Sr5Au2O8 in I4/mmm; ML-r2SCAN; intensity of the strongest IR band: 3113 km/mol
Zn5Te4S in R3m; ML-r²SCAN+rVV10 and r²SCAN; intensity of the strongest IR band: 605 km/mol
Rb2PbHfS4 in C2/c; ML-r²SCAN+rVV10 and r²SCAN; intensity of the strongest IR band: 762 km/mol
Sr6Tc(CN2)2N3 in P21212; ML-r²SCAN and PBEsol+U; intensity of the strongest IR band: 3164 km/mol
TlSH in P21/m; ML-r²SCAN+rVV10 and r²SCAN; intensity of the strongest IR band: 341 km/mol
SrY2S4 in Fd-3m; ML-r²SCAN and PBEsol+U; intensity of the strongest IR band: 2073 km/mol
Ba5Gd8Cd4O21 in I4/m; ML-r²SCAN and HSE06; intensity of the strongest IR band: 5670 km/mol
Pb3ZnNb2S9 in P-3m1; ML-r2SCAN; intensity of the strongest IR band: 4711 km/mol
YLuO3 in Pnma; ML-r2SCAN; intensity of the strongest IR band: 780 km/mol
YTaO4 in P2/c; ML-r2SCAN; intensity of the strongest IR band: 1277 km/mol
SrCaCdSb2 in Cmc21; ML-r²SCAN+rVV10 and r²SCAN; intensity of the strongest IR band: 285 km/mol
CdGe(SO4)3 in R3c; ML-r²SCAN+U and HSE06; intensity of the strongest IR band: 2806 km/mol
PdCrF6 in R-3; ML-r²SCAN+U and HSE06; intensity of the strongest IR band: 1291 km/mol
Cr3W2I2F6 in I4/mmm; ML-r²SCAN+U+rVV10 and HSE06; intensity of the strongest IR band: 1441 km/mol
CoAsF5 in C2/c; ML-r²SCAN+rVV10 and HSE06; intensity of the strongest IR band: 586 km/mol
Cr2GeMo2O14 in Fmm2; ML-r²SCAN+rVV10 and r²SCAN; intensity of the strongest IR band: 4684 km/mol
AgCd2AlSe4 in I-42m; ML-r2SCAN; intensity of the strongest IR band: 592 km/mol
Sn3O4 in P42/mbc; ML-r2SCAN; intensity of the strongest IR band: 1822 km/mol
Sr11Mg6MoO20 in Pnnm; ML-r²SCAN+U; intensity of the strongest IR band: 3226 km/mol
C4H12LuKO12Sr in P1; ML-r²SCAN+rVV10 and r²SCAN; intensity of the strongest IR band: 3438 km/mol
Ca3LaMo2N7 in Immm; ML-r2SCAN; intensity of the strongest IR band: 4590 km/mol
CuGa3P2Te2 in P-4m2; ML-r2SCAN; intensity of the strongest IR band: 781 km/mol
CuPdF5 in Pmna; ML-PBEsol+U; intensity of the strongest IR band: 576 km/mol
Ca2HfZr2Ga2Cu4S11 in C2/c; ML-r²SCAN+rVV10 and r²SCAN; intensity of the strongest IR band: 1350 km/mol